Machine-learning estimates, not calculations

- monoclinic HfO₂ (P2₁/c, No. 14), missing O atom complexed with Cu at an interstitial site (v_O–Cuᵢ): ML-estimated HSE06 (remark: shallow levels aren't counted) transition level above valence band (0/-1) 4.93 eV
- monoclinic ZrO2 (P21/c), N on O's site next to interstitial O: ML-predicted HSE06 binding energy (positive if they attract) (N_O(+3) + O_i(0) → N_O–O_i(+3)) 2.82 eV